# A fitted model's guesses for possibly hypothetical materials (not first-principles results)

Ba5PdSe4 (I4/mmm) by ML-HSE06 → predicted band gap 1.11 eV
KGaMo2O8 (No. 164) by ML-HSE06 → predicted band gap 5.57 eV
CeTe3O8 (No. 206) by ML-HSE06 → predicted band gap 3.32 eV
La8CuMn7O24 (P4/mmm) by ML-HSE06 → predicted band gap 0.00 eV
K9Li6Cu3Sn4As2 (No. 160) by ML-HSE06 → predicted band gap 0.56 eV
Ag2ScBGe4O12 (No. 5) by ML-HSE06 → predicted band gap 3.30 eV
Si4H4Mo2N2O6 (Pbca) by ML-HSE06 → predicted band gap 3.82 eV
C10H14CdBr8O2 (P-1) by ML-HSE06 → predicted band gap 4.14 eV
CaCdBe2F8 (No. 82) by ML-HSE06 → predicted band gap 8.08 eV
AgGeO(AsO4) (No. 15) by ML-HSE06 → predicted band gap 2.40 eV
Ag4Cd3V3O12Cl (No. 19) by ML-HSE06 → predicted band gap 3.24 eV
Li5Ce3O8 (No. 166) by ML-HSE06 → predicted band gap 0.00 eV
Sm4Si3Se12 (No. 161) by ML-HSE06 (remark: 4f levels left out) → predicted band gap 2.60 eV
La(SeO3)F (No. 14) by ML-HSE06 → predicted band gap 5.87 eV
Cs6YBTe6 (No. 15) by ML-HSE06 → predicted band gap 2.41 eV
Sr2YMoO6 (C2/m) by ML-HSE06 → predicted band gap 1.34 eV